{"compound": "Ti6SiTe2(10-10) slab", "space_group": "P-62m", "method": "an ML model of the study of adsorption in HSE06+D4 (starting from r2SCAN's structures)", "O adsorption energy (HSE06+D4) [eV]": -3.5}
{"compound": "1L tin disulfide/zirconium silicon sulfide interface", "method": "ML-r2SCAN+rVV10 with HSE06 band edges", "remark": "this method failed a lab check", "electron injection barrier [eV]": 0.3}
{"compound": "CoZn12", "space_group": "I4/mmm", "method": "ML-DFT-r2SCAN", "plasma energy [eV]": 4.8}
{"compound": "diamond(111)/sodium interface", "method": "ML-r2SCAN with HSE06 band edges", "remark": "this method failed a lab check", "electron injection barrier [eV]": 3.7}
{"compound": "amorphous Ga77Ge14In9 oxide", "method": "ML-r2SCAN+rVV10", "remark": "a learned potential made the glass", "mass density [g/cm^3]": 5.3}
{"compound": "InGaAs (In content 68.75%)/indium antimonide interface (substrate: In0.5625Al0.4375As(110))", "method": "ML-HSE06 + SOC", "remark": "this method failed a lab check", "conduction band offset ΔE_c (positive if lower in In0.6875Ga0.3125As) [eV]": 0.4}
{"compound": "H41C22N5O8", "space_group": "P2_1/c", "method": "ML-r2SCAN+rVV10", "hole effective mass m_h* [m_0]": 13}
{"compound": "BaSrMg2F8", "space_group": "I-4", "method": "ML-DFT-r2SCAN", "hole effective mass m_h* [m_0]": 13}